ML estimates for possibly hypothetical materials (not simulated directly):

With ML-r2SCAN with HSE06 band edges, we obtain for Al substituting for Ti (AlTi) in Bi4Ti3O12 (BIT) [I-43d, No. 220] (remark: further charges may be stable) a charge-state transition level (-/0) referenced to the VBM of 0.75 eV. With ML-r2SCAN with HSE06 band edges, we obtain for a Cs-on-Sn antisite defect (CsSn) in SnCsS2 (tin cesium sulfide) [P21/c, No. 14] (remark: further charges may be stable) a charge-state transition level (-/0) referenced to the VBM of 0.90 eV. With ML-r2SCAN with HSE06 band edges, we obtain for C on O's site in AlGeO3 [P-31m] (remark: further charges may be stable) a charge-state transition level (-/0) referenced to the VBM of 3.14 eV. Calculations on Th substituting for Mg (ThMg) in Mg2BeS3 (magnesium beryllium sulfide) [Imm2, No. 44] with ML-r2SCAN+rVV10 with HSE06 band edges (remark: further charges may be stable) yield a charge-state transition level (-/0) referenced to the VBM of 4.05 eV. With ML-r2SCAN with HSE06 band edges, we obtain for Mg on Sc's site in Sc2Mo3O12 [Pbcn] (remark: further charges may be stable) a charge-state transition level (-/0) referenced to the VBM of 1.25 eV. Calculations on Yb substituting for Ge (YbGe) in ordered Ge0.25Si0.75 [P-4m2, No. 115] with ML-r2SCAN with HSE06 band edges (remark: further charges may be stable) yield a charge-state transition level (-/0) referenced to the VBM of 0.38 eV. Calculations on Mg on Al's site in AlN [F-43m] with ML-r2SCAN with HSE06 band edges (remark: further charges may be stable) yield a charge-state transition level (-/0) referenced to the VBM of 1.20 eV. Calculations on I substituting for S (IS) in CaGeS3 [P21/c, No. 14] with ML-r2SCAN+rVV10 with HSE06 band edges (remark: further charges may be stable) yield a charge-state transition level (-/0) referenced to the VBM of 2.14 eV. With ML-hybrid DFT (HSE06), we obtain for Mn on Nb's site in Au3NbSe4 [P-43m] (remark: further charges may be stable) a charge-state transition level (-/0) referenced to the VBM of 0.30 eV. Calculations on interstitial Cr in BeNb2Cr2B2Se12 [P21/m] with ML-r2SCAN+rVV10 with HSE06 band edges (remark: further charges may be stable) yield a charge-state transition level (-/0) referenced to the VBM of 0.82 eV. With ML-hybrid DFT (HSE06), we obtain for a Rb-on-Se antisite defect (RbSe) in RbSb2Se4 [P-1, No. 2] (remark: further charges may be stable) a charge-state transition level (-/0) referenced to the VBM of 0.84 eV. With ML-hybrid DFT (HSE06), we obtain for the H vacancy (VH) in LiH (lithium hydride) [Fm-3m, No. 225] (remark: further charges may be stable) a charge-state transition level (-/0) referenced to the VBM of 3.84 eV. With ML-r2SCAN+rVV10 with HSE06 band edges, we obtain for N substituting for Te (NTe) in GeSnTe3 [R3, No. 146] (remark: further charges may be stable) a charge-state transition level (-/0) referenced to the VBM of 0.03 eV. Calculations on Mg substituting for Ga (MgGa) in Li3GaN2 (lithium gallium nitride) [Ia-3, No. 206] with ML-DD-RSH-CAM (remark: further charges may be stable) yield a charge-state transition level (-/0) referenced to the VBM of 0.99 eV. Calculations on the Cu vacancy (VCu) in lisiguangite (PtCuBiS3) with ML-r2SCAN with HSE06 band edges (remark: further charges may be stable) yield a charge-state transition level (-/0) referenced to the VBM of 0.00 eV. With ML-r2SCAN with HSE06 band edges, we obtain for Li substituting for Ca (LiCa) in ordered Sr0.2Ca0.8O [C2/m, No. 12] (remark: further charges may be stable) a charge-state transition level (-/0) referenced to the VBM of 0.93 eV.